| compound | space group | case | theory | remark | result |
|---|---|---|---|---|---|
| Y2Tl3Cd8BiTe12S2 | No. 2 | - | ML-DFT-r2SCAN | - | r2SCAN gap without SOC 1.44 eV |
| HoAuPb | P63/mmc | - | ML-DFT-r2SCAN | - | formation energy with SOC -0.63 eV atom⁻¹ |
| PaLa3Al8 | No. 147 | - | ML-DFT-r2SCAN | - | second-order elastic constant C33 123 GPa |
| Zr4Ta2NbSn9 | No. 69 | - | ML-DFT-r2SCAN | - | D(EF) 0.323 per eV per atom |
| Y3Cu29AgPt6Au3 | P3m1 | - | ML-DFT-r2SCAN | - | absolute spin polarisation at the Fermi level 4.0 % |
| CaCo2N2 | Cmmm | - | ML-DFT-r2SCAN | - | largest atomic magnetic moment 1.33 μB |
| RbK2SnSb3 | No. 8 | - | ML-r2SCAN+rVV10 | - | r.m.s. Fermi speed 2.80 ×10⁵ m/s |
| TiPtPdMg | No. 119 | - | ML-DFT-r2SCAN | - | R at λ = 650 nm 53.5 % |
| Ni2Ir | C2/c | - | ML-DFT-r2SCAN | - | electronic density of states at the Fermi level N(EF) 1.12 per eV per atom |
| La2Co5B4 | No. 69 | - | ML-DFT-r2SCAN | - | magnon band width 265 meV |
| orthorhombic perovskite LaTmO3 | - | - | ML-DFT-r2SCAN | 4f levels left out | pressure derivative of the band gap 10 meV/GPa |
| Na2LaGdZn2F12 | No. 1 | temp. 300 K | ML-r2SCAN+U | - | 90% thermal conductivity accumulation frequency 181 cm^-1 |
| La6Sc3Zn8As9Rh4 | No. 35 | - | ML-DFT-r2SCAN | - | ε2 at 3 eV excluding the intraband (Drude) term 15.1 |
| film of C (0001) (P63/mmc) on Ti3AlN (100) (Pm-3m) | - | - | ML-r2SCAN+rVV10 | - | shortest nearest-neighbor distance across the interface 2.34 Å |
| TlInS2 | P63/mmc | at 300 K | ML-DFT-r2SCAN | - | lattice contribution to the thermal conductivity 1.20 W/mK |
| glassy Ta0.45Zr0.33Y0.17Al0.05O2.115 | - | - | ML-r2SCAN+rVV10 | a learned potential made the glass | mean bond distance 2.091 Å |
| K2NaScAs2 | No. 72 | - | ML-DFT-HSE06 | - | refractive index n 2.31 |
| Tb3AgSiS7 | No. 6 | - | ML-DFT-r2SCAN | - | effective mass of the electron polaron 1.34 m₀ |
| NiLa2O4 | No. 74 | - | ML-r2SCAN+U and HSE06 | - | ionic dielectric constant 25.2 |
| Al0.875In0.125As/In0.6875Al0.0625Ga0.25As interface, coherently strained to (110)-oriented InP | - | - | ML-HSE06 + spin-orbit coupling | - | predicted band gap of In0.6875Al0.0625Ga0.25As 0.604 eV |
| ArSr7Ca7P7Au7 | No. 2 | - | ML-r2SCAN+rVV10 | - | maximum phonon frequency 298 cm^-1 |
| BeIn2SiS4 | P-1 | - | ML-DFT-r2SCAN | - | second-order elastic constant C12 13 GPa |
| MnP-structured IrSi (010) with a Ba (110) overlayer | - | - | ML-r2SCAN+rVV10 | this method failed a lab check | contact angle 0 degrees |
| BiSbO3 | No. 33 | - | ML-r2SCAN+rVV10 | - | cohesive energy per atom 4.17 eV atom⁻¹ |